compound & space group & method & remark & predicted band gap E_g [eV] \\
\hline
Ta₂K₃P₂O₁₁ & P1̄ & ML-HSE & - & 1.09 \\
Lu2AtBr5 & F222 & ML-HSE & - & 4.32 \\
Ba₃P₂F & C2/c & ML-HSE & - & 1.71 \\
AlBr2·2H2O & C2/m & ML-HSE & - & 5.50 \\
K2Be3TlSb6P & P21/m & ML-HSE & - & 0.63 \\
CoHfI6 & C2/c & ML-HSE & - & 2.60 \\
Sr3PtO5 & C2/c & ML-HSE & - & 3.16 \\
Pu₂ThRb₂S₆ & C2/m & ML-HSE & - & 2.00 \\
Cs2ZrI2F4 & I4/mmm & ML-HSE & - & 4.53 \\
CaSiSbP & I2₁2₁2₁ & ML-DD-RSH-CAM with spin-orbit coupling & - & 1.03 \\
Mg4ZnS5 & P3m1 & ML-HSE & - & 3.77 \\
Zn₈Cd₁₅SrTe₁₆S₈ & P1 & ML-HSEsol & - & 1.69 \\
MgTlGaCl6 & P-31c & ML-HSE & - & 4.62 \\
Sc2TiO5 & Cmcm & ML-GW (G0W0 from r2SCAN) & - & 5.43 \\
HfNi₂Si & P6₃/mmc & ML-HSE & - & 0.00 \\
GeTeSe₄ & Cm & ML-G0W0 with spin-orbit coupling & - & 1.06 \\
Ba2WO5 & Cmc21 & ML-DD-RSH-CAM with spin-orbit coupling & - & 6.11 \\
UBaTe₂ & P4/mmm & ML-HSE & - & 0.00 \\
Zr₂N₂O & P3̄m1 & ML-HSE & - & 2.10 \\
U3MnNi3P4O23 & P21/c & ML-HSE & - & 2.25 \\
RhAsTe & Pca2₁ & ML-GW (G0W0 from r2SCAN) & - & 0.95 \\
Cd₃Tb₂Ba₄O₁₀ & Cmc2₁ & ML-HSE & 4f levels left out & 3.07 \\
BeZnRh4O8 & Fd-3m & ML-HSE & - & 2.99 \\
La₂As₄O₉ & P1̄ & ML-DD-r2SCANH with spin-orbit coupling & - & 5.73 \\